Task: estimate the ML-r²SCAN+U and HSE06 result for Rb6Li2Sc2Mn4Br11F11 (#4).
Answer: εs 9

Task: estimate the ML-r²SCAN with hybrid band edges result for a-La0.9Sr0.1O1.45 on a 4H-SiC substrate (remark: a learned potential made the glass; this method failed a lab check).
Answer: CBO (barrier for electrons) -0.1 eV

Task: estimate the ML model of the study of a defect (r²SCAN, against HSE06's band edges) result for substitutional S on the O site in Cd2BeO3 (#36) (remark: further charges may be stable).
Answer: E_f(defect) at EF = (EV + EC)/2 for the most favorable chemical potentials 1.4 eV

Task: estimate the ML-r2SCAN meta-GGA result for HfTh5Ti2PS7 (#156).
Answer: K0 119 GPa

Q: What does ML-r²SCAN+rVV10 give for GeIrS2O10 (#15)?
A: The heat of formation is -1.3 eV atom⁻¹.

Q: What does ML-r²SCAN+rVV10 with HSE06 band edges give for rhombohedral NaYS2 (0001)/cubic AlP (110)?
A: The valence band discontinuity ΔEv (positive if higher in NaYS2) is 1.4 eV.

Task: estimate the ML model of an optimally tuned hybrid with spin-orbit coupling result for ordered Mg2Ge0.5Si0.5 (#166).
Answer: predicted band gap 0.6 eV

Task: estimate the ML-r²SCAN+rVV10 with HSE06 band edges result for wolframite-type NiWO4 (010)/cubic Ge (111).
Answer: valence band discontinuity ΔEv (positive if higher in NiWO4) -3.1 eV